Approximate values: calculated results with some random noise added.

Question: For the In_Si defect coordinated to 2 Co and 3 Si at site 4 in plane 2 of Si/a-Co$_{0.50}$Si$_{0.50}$ junction sample 1, what is the shift of the electron barrier in approximate HSE06+SOC? Answer: -0.1 eV.
In approximate HSE06+SOC, the shift of the electron barrier associated with the selenium dopant replacing silicon at site 5 of atomic plane 3 (coordinated by 4 Si) at the interface between silicon and amorphous Ti$_{0.50}$Si$_{0.50}$, wide sample 7 is about -0.21 eV.
The approximate r²SCAN (Ansatz, unrelaxed) data give the shift of the electron barrier for the sulfur dopant replacing silicon at site 4 of atomic plane 5 (coordinated by 4 Si) at the interface between silicon and amorphous Ti$_{0.50}$Si$_{0.50}$, sample 1 as -0.29 eV.
Density functional theory with approximate r²SCAN (VASP, relaxed) puts the shift of the electron barrier for Se for Ge in plane 5 (site 8, with 1 Ge and 3 Si as neighbours) at a contact of amorphous Ti0.50(Si,Ge)0.50 on Si0.5Ge0.5, wide sample 3 at about -0.61 eV.
For B for Si in the film (site 2, with 3 Ti and 3 Si as neighbours) at a contact of amorphous Ti0.50Si0.50 on Si, wide sample 6, the approximate HSE06+SOC shift of the electron barrier is 0.09 eV.
If approximate r²SCAN (VASP, relaxed, spin orbit: False) is used for the indium interstitial at site 1, surrounded by 4 Ge and 3 Si atoms, in an amorphous Ti$_{0.33}$(Si,Ge)0.67 contact layer on Si$_{0.5}$Ge$_{0.5}$ (sample 1), the resulting shift of the electron barrier is about -0.09 eV.
The shift of the electron barrier obtained with approximate r²SCAN (VASP, relaxed, k points: 4) for C_Si at the a-Ti$_{0.62}$(Si,Ge)0.38/Si$_{0.5}$Ge$_{0.5}$ contact (sample 1, plane 4, site 1, neighbours: 2 Ge, 2 Si) is -0.02 eV.
